Estimated by a model fitted to DFT

Task: estimate the ML-estimated r2SCAN+rVV10 result for R32 Ni3Se2(10-11) on Pm-3m LaCd(110).
Answer: work of separation 1.95 J/m²

Q: What does ML-estimated r2SCAN+rVV10 give for tetragonal Sn(101)/tetragonal ScVO4(100) (remark: this method failed a lab check: work of separation)?
A: The work of separation is 0.46 J/m².

Q: What does ML-estimated r2SCAN+rVV10 give for C15 MgCu2(100)/orthorhombic CaSO4(010) (remark: this method failed a lab check: work of separation)?
A: The work of separation is 0.7 J/m².

Task: estimate the ML-estimated r2SCAN+rVV10 result for C40 TaGe2(10-10)/cubic Rb2Se(111) (remark: this method failed a lab check: work of separation).
Answer: work of separation 0.88 J/m²

Q: What does ML-estimated r2SCAN+rVV10 give for R-3m CaCN2(11-20) on P-3m1 MgCl2(0001)?
A: The work of separation is 0.29 J/m².

Q: What does ML-estimated r2SCAN+rVV10 give for ε-Cu15Si4(110)/cubic LuPd(110)?
A: The work of separation is 3.17 J/m².

Task: estimate the ML-estimated r2SCAN+rVV10 result for orthorhombic Mo2C(010)/hexagonal TaSi2(10-11).
Answer: work of separation 4.15 J/m²

Q: What does ML-estimated r2SCAN+rVV10 give for Fm-3m TaN(100) on Fm-3m VN(100)?
A: The work of separation is 1.94 J/m².

Task: estimate the ML-estimated r2SCAN+rVV10 result for orthorhombic CaTi2O4(001)/monoclinic Lu2WO6(001) (remark: this method failed a lab check: work of separation).
Answer: work of separation 2 J/m²

Task: estimate the ML-estimated r2SCAN+rVV10 result for trigonal V6C5(0001)/tetragonal TaO2(100).
Answer: work of separation 3.72 J/m²

Q: What does ML-estimated r2SCAN+rVV10 give for I4/mmm Pt2Si(100) on C2/c Ba2ZnO3(001) (remark: this method failed a lab check: work of separation)?
A: The work of separation is 1.52 J/m².

Task: estimate the ML-estimated r2SCAN+rVV10 result for L12 VIr3(100)/orthorhombic MgGeN2(010) (remark: this method failed a lab check: work of separation).
Answer: work of separation 3.99 J/m²